Zr₆₁Co₁₇B₁₈C₄ metallic glass was studied in ML-r²SCAN (remark: a learned potential made the glass; the modulus is about 15% above a fully relaxed glass's), where its Young's modulus E equals 100 GPa. a-(Al₂O₃)₀.₂₆₁(BaO)₀.₅₀₇(Ta₂O₅)₀.₁₇₂(Sc₂O₃)₀.₀₆ was studied in ML-r2SCAN+rVV10 (remark: a learned potential made the glass), where its Young's modulus E equals 69 GPa. amorphous Sb7Se55Te38 was studied in ML-r2SCAN+rVV10 (remark: a learned potential made the glass), where its Young's modulus E equals 17 GPa. a-Ge₄₁Si₁₄S₄₅ was studied in ML-r2SCAN+rVV10 (remark: a learned potential made the glass), where its Young's modulus E equals 35 GPa. amorphous Fe55P37Zr8 was studied in ML-r²SCAN (remark: a learned potential made the glass; the modulus is about 15% above a fully relaxed glass's), where its Young's modulus E equals 151 GPa. Within ML-r2SCAN+rVV10, a-Fe₆₀P₂₅C₁₅ (2.551 g/cm3) (remark: a learned potential made the glass) is found to have a Young's modulus E of 209 GPa. Within ML-r2SCAN+rVV10, a-(SnO₂)₀.₅₄₂(SiO₂)₀.₃₂₈(P₂O₅)₀.₁₃ (remark: a learned potential made the glass) is found to have a Young's modulus E of 74 GPa. Within ML-r²SCAN, a-Cr₃₃B₁₈N₄₉ (remark: a learned potential made the glass; the modulus is about 15% above a fully relaxed glass's) is found to have a Young's modulus E of 142 GPa. Within ML-r2SCAN+rVV10, a-(ZnO)₀.₆₃₉(Al₂O₃)₀.₁₃₉(SnO₂)₀.₁₅₇(In₂O₃)₀.₀₆₆ (remark: a learned potential made the glass) is found to have a Young's modulus E of 111 GPa. Within ML-r2SCAN+rVV10, a-(SiO₂)₀.₆₈(SrO)₀.₃₂ (remark: a learned potential made the glass) is found to have a Young's modulus E of 62 GPa. amorphous C80B13Si7 at 2.551 g/cm³ was studied in ML-r2SCAN+rVV10 (remark: a learned potential made the glass), where its Young's modulus E equals 320 GPa. Nb₆₃Ti₃₇ metallic glass was studied in ML-r²SCAN (remark: a learned potential made the glass; the modulus is about 15% above a fully relaxed glass's), where its Young's modulus E equals 90 GPa. a-(ZnO)₀.₄₇₁(GeO₂)₀.₃₅₃(Ga₂O₃)₀.₁(In₂O₃)₀.₀₇₆ was studied in ML-r2SCAN+rVV10 (remark: a learned potential made the glass), where its Young's modulus E equals 89 GPa. Within ML-r²SCAN, amorphous Zr87Hf13 (remark: a learned potential made the glass; the modulus is about 15% above a fully relaxed glass's) is found to have a Young's modulus E of 65 GPa. amorphous Al74Ge26 oxynitride with 35% N was studied in ML-r2SCAN+rVV10 (remark: a learned potential made the glass), where its Young's modulus E equals 166 GPa. Zr₈₇B₁₃ metallic glass (2.382 g/cm3) was studied in ML-r2SCAN+rVV10 (remark: a learned potential made the glass), where its Young's modulus E equals 83 GPa. a-Si₃₈B₃₂C₃₀ (at.%, 2.218 g/cm3) was studied in ML-r2SCAN+rVV10 (remark: a learned potential made the glass), where its Young's modulus E equals 163 GPa. Within ML-r²SCAN, a-Zr₆₇H₃₃ (remark: a learned potential made the glass; the modulus is about 15% above a fully relaxed glass's) is found to have a Young's modulus E of 85 GPa. amorphous In62Al20B9Cu9 oxynitride with 46% N was studied in ML-r2SCAN+rVV10 (remark: a learned potential made the glass), where its Young's modulus E equals 109 GPa. Within ML-r2SCAN+rVV10, a-(MgO)₀.₇₁(SiO₂)₀.₂₉ (remark: a learned potential made the glass) is found to have a Young's modulus E of 113 GPa. Within ML-r2SCAN+rVV10, amorphous Ag77Ca23 oxynitride with 37% N (remark: a learned potential made the glass) is found to have a Young's modulus E of 57 GPa. a-Si₂₈N₄₂H₃₀ (at.%, 2.802 g/cm3) was studied in ML-r2SCAN+rVV10 (remark: a learned potential made the glass), where its Young's modulus E equals 206 GPa. a-(SrO)₀.₅₀₉(Ta₂O₅)₀.₂₁₂(SiO₂)₀.₁₄₅(WO₃)₀.₁₃₃ was studied in ML-r2SCAN+rVV10 (remark: a learned potential made the glass), where its Young's modulus E equals 60 GPa. a-Al₀.₆Mg₀.₃₅B₀.₀₅O₁.₀₁₄N₀.₂₀₈ was studied in ML-r2SCAN+rVV10 (remark: a learned potential made the glass), where its Young's modulus E equals 144 GPa.